Calculated results with some random noise added

Task: estimate the approximate HSE06 result for a Mg_Al substitution next to N on the O site in θ-Al2O3.
Answer: position of the -1/-2 level above the VBM 2.94 eV

Task: estimate the approximate HSE06 result for a nearest-neighbor pair of an extra, interstitial Cu atom and Sr in place of one Hf atom in baddeleyite-type HfO2.
Answer: 0/-1 level, VBM-referenced 2.93 eV